Learned estimates of DFT results.

We ran ML-r2SCAN on Cu<sub>2</sub>PdSi (Cmcm, orthorhombic) and found that its interband ε2 (5 eV) is 7.12.
When La12Ta7TiIn4Pt12 (Cmmm) is calculated with ML-r2SCAN, the plasmonic quality −ε1/ε2 at 633 nm is 0.09.